# Approximate values from a learned model for real and hypothetical materials

ML-r2SCAN run on orthorhombic strontium monogermanide (Cmcm, no. 63) finished: vibrational Helmholtz free energy at 600 K = -202 meV per atom
ML-r2SCAN run on tetragonal Ag₁₀Si₆Y₅Zn₂ (I4/mmm, no. 139) finished: vibrational Helmholtz free energy at 600 K = -175 meV per atom
ML-r2SCAN run on AuPd2Ga3 (P4/mmm) finished: vibrational Helmholtz free energy at 600 K = -219 meV per atom
ML-r2SCAN run on tetragonal Fe₂La₂O₃Te₂ (I4/mmm, no. 139) finished: vibrational Helmholtz free energy at 600 K = -145 meV per atom
ML-r²SCAN+rVV10 run on monoclinic Bi₂Cs₃ (C2/c, no. 15) finished: vibrational Helmholtz free energy at 600 K = -310 meV per atom
ML-r2SCAN run on trigonal BaO₆SbTa (P3̄1c, no. 163) finished: vibrational Helmholtz free energy at 600 K = -62 meV per atom
ML-r2SCAN run on cubic Nb₃Se (Pm3̄n, no. 223) finished: vibrational Helmholtz free energy at 600 K = -140 meV per atom
ML-r2SCAN run on Zn2CrO5 (C2) finished: vibrational Helmholtz free energy at 600 K = -57 meV per atom
ML-r2SCAN run on rhombohedral F₇MgTa (R3, no. 146) finished: vibrational Helmholtz free energy at 600 K = -78 meV per atom
ML-r²SCAN+rVV10 run on tetragonal Cu₃P₉Sb₈Sc₄ (I422, no. 97) finished: vibrational Helmholtz free energy at 600 K = -149 meV per atom
ML-r2SCAN run on orthorhombic carbon ditelluride (Pnnm, no. 58) finished: vibrational Helmholtz free energy at 600 K = -156 meV per atom
ML-r2SCAN run on trigonal Ag₂Ni₁₂OPt₂Sn₂Yb (P3̄1c, no. 163) finished: vibrational Helmholtz free energy at 600 K = -154 meV per atom